# Machine-learning estimates for materials that may not exist

formula  space group  case  method  remark  result
Ba4Hf3O8(O2)2  C2/m  interstitial Ba  ML-r²SCAN+rVV10 with HSE06 band edges  further charges may be stable  (0/-) charge transition level below the CBM 1.3 eV
Ge2 Si1 Sr2 V1  P6_3/mmc, #194  -  ML-r2SCAN  -  elastic tensor component C33 106 GPa